Properties predicted by machine learning for materials that may not exist (not simulated directly).

Ta3Cu16Ni3Ge5 [Pnma], (112) surface by ML-RPBE -> C adsorption energy (RPBE) 2.32 eV
Ga$_2$Pt$_2$Pd (0001) surface [R-3m] by ML-RPBE -> H adsorption energy (RPBE) 0.00 eV
Ni3Al [Pm-3m], (211) surface by ML-r²SCAN -> H adsorption energy (r2SCAN) -0.84 eV
Cr$_3$S$_4$ (1 0 0) surface [I-43m] by ML-RPBE -> CH$_3$ adsorption energy (RPBE) 0.91 eV
ZrVGe (1 1 6) surface [I4/mmm] by ML-r²SCAN -> S adsorption energy (r2SCAN) -3.53 eV
In$_2$Mg$_2$Te$_5$ (0 0 1) surface [C2] by an ML model of the study of adsorption in HSE06+D4 (starting from r²SCAN+rVV10's structures) -> adsorption energy E$_{ads}$ of CO calculated using HSE06 with the D4 dispersion correction -0.37 eV
Al$_3$Mn (10-11) surface [P6$_3$/mmc] by an ML model of the study of adsorption in HSE06+D4 (starting from r²SCAN's structures) -> adsorption energy E$_{ads}$ of CO calculated using HSE06 with the D4 dispersion correction -1.21 eV
Bi$_2$AgZr$_6$ (10-10) surface [P-62m] by ML-r²SCAN -> H adsorption energy (r2SCAN) -1.38 eV
Am$_2$FeBaS$_5$ (0 0 1) surface [I4/mcm] by ML-RPBE -> H adsorption energy (RPBE) 0.09 eV
Pt2SbAsSe2 [P21], (100) surface by ML-RPBE -> S adsorption energy (RPBE) 0.48 eV
Al$_3$Cu$_3$Ni$_2$ (01-18) surface [R-3m] by ML-RPBE -> N adsorption energy (RPBE) 0.08 eV
SnZn$_4$Cu$_3$Li$_2$ (0001) surface [R3m] by ML-RPBE -> H adsorption energy (RPBE) 0.15 eV
FeAs$_8$ (1 0 5) surface [I4/mmm] by ML-RPBE -> COOH adsorption energy (RPBE) -0.18 eV
Pd$_2$Nb (1 0 1) surface [Immm] by ML-RPBE -> CO adsorption energy (RPBE) -1.36 eV
Rh$_6$Ru$_6$Cu$_{14}$In$_3$La$_{10}$ (2 1 0) surface [Cm] by an ML model of the study of adsorption in HSE06+D4 (starting from r²SCAN's structures) -> HSE06+D4 adsorption energy of oxygen -1.51 eV
Sc2RuSb4 [P-4m2], (001) surface by an ML model of the study of adsorption in HSE06 (starting from r²SCAN's structures) -> energy of adsorption of CO from the Heyd–Scuseria–Ernzerhof (HSE06) functional -0.70 eV
Zn$_5$CrZr (0 0 1) surface [P4/mmm] by ML-RPBE -> O adsorption energy (RPBE) -0.51 eV
Co$_3$MoTb$_2$ (10-11) surface [R-3m] by ML-r²SCAN -> H adsorption energy (r2SCAN) -0.88 eV
C$_8$Cl$_8$ (1 1 2) surface [I4$_1$/a] by an ML model of the study of adsorption in HSE06 (starting from r²SCAN+rVV10's structures) -> H adsorption energy (HSE06) 0.99 eV
Ca2Ti2O7 [Fd-3m], (310) surface by ML-r²SCAN -> F adsorption energy (r2SCAN) -0.08 eV
Ti7Ni3 [P4/mmm], (201) surface by an ML model of the study of adsorption in HSE06 (starting from r²SCAN's structures) -> H adsorption energy (HSE06) -1.27 eV
CuPd$_3$Sb (0 1 0) surface [P2$_1$/m] by an ML model of the study of adsorption in HSE06 (starting from r²SCAN's structures) -> H adsorption energy (HSE06) -0.43 eV
Ca$_9$Mg$_2$O$_{13}$ (0 0 1) surface [Cm] by ML-r²SCAN -> E$_{ads}$ of NH$_3$ (r2SCAN) -1.21 eV
TiMg$_3$ (0 0 1) surface [Cmcm] by ML-RPBE -> Cl adsorption energy (RPBE) -1.87 eV
Fe$_6$Al$_3$Ge$_2$Hf (1 0 0) surface [P2$_1$] by ML-BEEF-vdW, on RPBE's structures -> energy of adsorption E$_{ad}$ of hydrogen at the BEEF-vdW level -0.45 eV
Ir$_8$Au$_3$Pt (1 1 1) surface [Pm-3m] by ML-r²SCAN -> E$_{ads}$ of OH (r2SCAN) 0.20 eV
Na2(SH)(SeH) [Pmc21], (011) surface by an ML model of the study of adsorption in HSE06+D4 (starting from r²SCAN+rVV10's structures) -> HSE06+D4 adsorption energy of sulfur 0.48 eV
TiNa$_2$Cl$_6$ (10-11) surface [R-3] by an ML model of the study of adsorption in HSE06 (starting from r²SCAN's structures) -> H adsorption energy (HSE06) 0.43 eV
CoBe6B2 [P-62m], (10-10) surface by ML-RPBE -> OH adsorption energy (RPBE) -1.39 eV
Cu$_4$Fe$_6$Ga$_2$Zn$_2$Mn (1 0 1) surface [P4/mmm] by ML-RPBE -> CO adsorption energy (RPBE) -1.35 eV
CoNbGe (2 1 0) surface [Pnma] by ML-r²SCAN -> H adsorption energy (r2SCAN) -0.96 eV
ZnVB (0 1 0) surface [Cmcm] by ML-RPBE -> OH adsorption energy (RPBE) -0.37 eV